Estimated by a model fitted to DFT

With estimated HSE06, we obtain for Be substituting for Si next to Lu on the Si site in 4H-SiC (P63mc) (remark: shallow levels aren't counted) a +1/0 thermodynamic level (from VBM) of 0.2 eV. Calculations on Re on Si's site next to Si on N's site in β-Si3N4 with surrogate HSE06 (remark: shallow levels aren't counted) yield a position of the 0/-1 level above the VBM of 3.64 eV.